potassium nickel bromide (KNiBr$_3$) (No. 194)
functional: ML-r2SCAN+U+rVV10
E$_f$: -1.18 eV atom⁻¹

interface between Au(001) and Ca-ended CaZrO$_3$(010)
functional: ML-r2SCAN+rVV10
remark: this method failed a lab check
interface separation energy: 0.93 J m⁻²

Cs4K2Mg3Sn3Se12 (P-1)
functional: ML-DD-RSH-CAM with spin-orbit coupling
predicted bandgap energy: 3.77 eV

(NO$_2$)$_8$TaSb$_7$F$_{48}$ (No. 71), antimony–nitrogen anti-site defect pair, charge: 0
functional: ML-r2SCAN
defect formation energy E$_{form}$ of a closely spaced antisite pair: 3.41 eV

monolayer ZrSe$_2$/Td-MoTe$_2$
functional: ML-r2SCAN+rVV10 with HSE06 band edges
remark: this method failed a lab check
electron Schottky barrier: 0.24 eV

GeSe(100) [Pnma] covered by Y$_2$Ti$_2$O$_7$(100) [Fd$\bar{3}$m]
functional: ML-r2SCAN+rVV10
remark: this method failed a lab check
work of separation per unit area: 0.63 J m⁻²

silver magnesium aluminum selenide (AgMg$_2$AlSe$_4$) (No. 121), substitutional Cr on the Mg site (Cr$_\text{Mg}$), in the growth limit that most favours this defect
functional: ML-r2SCAN+rVV10 with HSE06 band edges
remark: further charges may be stable
formation energy with the Fermi level at midgap: 1.16 eV

intermetallic Y$_3$Au$_5$ (No. 189), (21$\bar{3}$0) facet
functional: ML-r2SCAN
workfunction: 3.64 eV

Cs$_3$Mo$_2$O$_7$Br (No. 194), Cs antisite on the O site (Cs$_\text{O}$)
functional: ML-DD-RSH-CAM
remark: further charges may be stable
trap level E$_t$ − E$_v$ (1-/0): 5.70 eV

CdScIO$_6$ (No. 4)
functional: ML-r2SCAN
remark: without LO-TO splitting
maximum zone-center phonon frequency (no LO-TO splitting): 768 1/cm

Sc$_5$Sb$_4$Te (No. 139)
functional: ML-r2SCAN+rVV10
bare plasma frequency ω$_{pl}$: 2.84 eV

crystalline Ti$_3$ScN$_4$/amorphous SiO$_2$ interface
functional: ML-r2SCAN
remark: a learned potential made the glass; this method failed a lab check
EWF: 3.42 eV

amorphous SiO2/HfO2 with an oxide layer of Ra, at 10.9×10¹⁴ cations/cm²
functional: ML-r2SCAN
remark: a learned potential made the glass; this method failed a lab check; the HfO2 is largely crystalline
threshold voltage shift ΔV$_{th}$: -1.120 V

cubic AgIn$_5$S$_8$
functional: ML-r2SCAN
static relative permittivity: 13.0

strontium palladium bromide (SrPdBr$_6$) (No. 137), (001) facet
functional: ML-r2SCAN
surface formation energy: 0.09 J m⁻²

NaCa$_3$GeSe$_3$ (No. 217)
functional: ML-r2SCAN
predicted bandgap energy: 1.72 eV

BiP$_2$O$_6$F (No. 4)
functional: ML-r2SCAN+rVV10
modulus of rigidity (G): 27.1 GPa

GdZr6NbO16 (P1)
functional: ML-r2SCAN
ion-clamped dielectric constant: 4.93

KH(100) [Fm$\bar{3}$m] with a NbN(100) [Fm$\bar{3}$m] overlayer
functional: ML-r2SCAN+rVV10 with HSE06 band edges
remark: this method failed a lab check
electron Schottky barrier: 0.76 eV

BaIn10O16 (R3m)
functional: ML-r2SCAN
optical dielectric constant calculated with r2SCAN: 4.37

KAc$_{12}$Te$_8$Au$_3$ (No. 65)
functional: ML-r2SCAN+rVV10
predicted bandgap energy: 0.00 eV

BaB$_2$Se$_4$ (No. 66), H interstitial defect (H$_\text{i}$), in the growth limit that most favours this defect
functional: ML-r2SCAN+rVV10 with HSE06 band edges
remark: further charges may be stable
formation energy with the Fermi level at midgap: 1.72 eV

K$_4$NiP$_8$Ru$_2$Pt (No. 63)
functional: ML-r2SCAN+rVV10
remark: without LO-TO splitting
maximum zone-center phonon frequency (no LO-TO splitting): 519 1/cm

BiScO$_3$/LaInO$_3$ interface, coherently strained to (001)-oriented KTaO$_3$
functional: an ML model of a dielectric-dependent hybrid+SOC
remark: this method failed a lab check
band offset CBM(LaInO$_3$) − CBM(BiScO$_3$): 0.75 eV

thallium in nickel at 600 K
functional: ML-r2SCAN
intergranular segregation free energy: -0.98 eV

lithium chromium oxide (Li$_2$Cr$_2$O$_7$) (No. 2), (010) facet
functional: ML-r2SCAN
E$_{vac}$ − E$_{VBM}$: 8.18 eV

Ni$_3$Hf/amorphous HfSiO$_4$ interface
functional: ML-r2SCAN
remark: a learned potential made the glass
unrelaxed work of separation: 1.64 J m⁻²

Dy$_2$Be$_2$GeO$_7$ (No. 166)
functional: ML-r2SCAN+U
effective hole mass: 2.27 m₀

Y2C on β-Ga2O3(-201)
functional: ML-r2SCAN
interfacial energy σ: -6.25 J m⁻²

barium samarium zinc selenide (BaSm$_2$ZnSe$_5$) (No. 140)
functional: ML-r2SCAN+rVV10
modulus of rigidity (G): 32.9 GPa

La$_6$Mo$_2$Pb$_{18}$WO$_{36}$ (No. 166)
functional: ML-r2SCAN+rVV10
effective hole mass: 6.9 m₀

amorphous Ta$_{0.67}$Si$_{0.19}$Al$_{0.14}$O$_{2.265}$
functional: ML-HSE06
remark: a learned potential made the glass
predicted band gap including tail states: 4.76 eV